At the ML-DFT-r2SCAN level, Ge4Hf4Ir3Pd6Rh [I422] shows an atomization energy per atom of 5.89 eV/atom.